tetragonal MnCd4S5 [I-4]; ML-HSE06+D3; ΔE_f: -0.8 eV/atom